ZrPd3 on ZnO(0001) / ML-r2SCAN with HSE06 band edges (remark: this method failed a lab check) / electron injection barrier: -0.57 eV
amorphous 30.7In2O3·24.8SnO2·22.2WO3·22.2ZnO / ML-r2SCAN+rVV10 (remark: a learned potential made the glass) / mass density ρm: 6.76 g/cm3